ML estimates

compound; functional; remark; work of interfacial separation [J/m^2]
Ta3N5(110) (Cmcm) on top of GaAs(111)B (F-43m); ML-r2SCAN+rVV10; this method failed a lab check; 1.26
FeNi(100) (P4/mmm) on top of Ba2ZrS4(001) (I4/mmm); ML-r2SCAN+rVV10; this method failed a lab check; 1.53
NiAs(10-11) (P63/mmc) on top of AlN(11-20) (P63mc); ML-r2SCAN+rVV10; this method failed a lab check; 1.84
PdS2(001) (Pbca) on top of GeSe(001) (Pnma); ML-r2SCAN+rVV10; this method failed a lab check; 0.35